These calculated values have been blurred a little, so none is exact

baddeleyite-type HfO2, complex of Ba substituting for Hf and a Ta atom occupying a Hf site | approximate HSE06 | -2/-3 thermodynamic level (from VBM): 5.54 eV
monoclinic ZrO2 (space group P21/c), nearest-neighbor pair of a Si atom occupying a Zr site and substitutional Ge on the Zr sublattice | approximate HSE06 | energy released by the reaction Ge_Zr(0) + Si_Zr(0) → Ge_Zr–Si_Zr(0): 0.64 eV
α-Al2O3, Zn on the Al sublattice and N occupying one O site on neighbouring sites | approximate HSE06 | binding energy evaluated at mid-gap: -0.46 eV